ML-r²SCAN predicts that ordered CdGe0.5Sn0.5S2 in I-42m (temperature: 300) has an isotropic average of the lattice thermal conductivity tensor at 300 K without isotopic disorder (phonon Boltzmann equation, r2SCAN meta-GGA) of 1.57 W/(m K).